Surrogate-model predictions

When the +3 state of interstitial Br in In2O3 (bixbyite) is calculated with estimated HSE06, the migration barrier is 1.6 eV. When the O interstitial next to N substituting for O in α-quartz SiO2 is calculated with ML-HSE06, the association energy for N_O(0) + O_i(0) → N_O–O_i(0) is 2.02 eV. When N on Al's site next to S on N's site in wurtzite AlN is calculated with estimated HSE06, the energy lowering upon pairing, N_Al(-2) + S_N(+1) → N_Al–S_N(-1) is 3.19 eV. When interstitial Cu diffusion in HfO2 (space group Pca21) (polar orthorhombic, charge 0) is calculated with surrogate r2SCAN, the long-range migration barrier is 1.25 eV. We ran estimated HSE06 on a nearest-neighbor pair of germanium in place of one aluminum atom and iron in place of one aluminum atom in α-Al2O3 (remark: shallow levels aren't counted) and found that its transition level below conduction band (0/-2) is 2.09 eV. We ran ML-predicted HSE06 on nickel in place of one gallium atom next to a N_i interstitial in zinc-blende GaAs (remark: shallow levels aren't counted) and found that its (0/-1) level measured from the valence band maximum is 0.67 eV. We ran surrogate HSE06 on As on B's site next to Cl on As's site in cubic BAs (space group F-43m) and found that its binding energy (attraction positive) for As_B(+1) + Cl_As(+1) → As_B–Cl_As(+2) is 0.97 eV. When silicon on the oxygen site beside a Fe_Ce substitution in ceria (CeO2) (space group Fm-3m) is calculated with ML-estimated HSE06, the binding energy associated with Fe_Ce(0) + Si_O(+4) → Fe_Ce–Si_O(+4) is 3.16 eV.